Estimates, from a fitted model

Each compound, then its ML-estimated highest phonon frequency [THz]
Bi₂V₄Ti₂O₁₇ 28.2
Ga₂Ta₃N (#213) 17.0
CsPd 6.62
Tl₃Nd₂NaO₈ 17.7
In₃CsI₉Cl 7.07
Ir₀.₈₄Cu₀.₁₆O₂ 23.1
ZnNb₂Ca₃O₉ 24.3
SrAlHSn (#156) 34.6
PbNa₄Se₄ (#2) 6.98
PrMoN3 25.2
Na2Sn2O3 19.0
TiFeBi₀.₇₈Sm₀.₂₂PbO₆ 21.4
Pd₃Sr₄O₁₀ (#139) 18.3
AgRb₂As 6.39
AgBiAs₂Se₆ 7.62
In₃KSe₅ (#12) 7.36
Fm-3m K2NaIn0.99Pr0.01F6 16.0
B₄Se (#166) 34.4
ReBaF₉ 24.2
TaCO₄ 43.7
VYS₄ 14.4
PdVO₂ 21.8
Be₂Ga₂N₄Sr 27.2
BaCaMo₂O₈ 27.2
EuAsS4 13.6
IrMnBa₂O₆ 20.5
MnO₂Cl₂ 28.1
Cmc21 Cs3AsS4 13.4
MoCoS₄ 14.4
I41/amd Hf0.61Zr0.39SiO4 30.9
La2Mo4O15 28.5
CoCsFO4S 36.2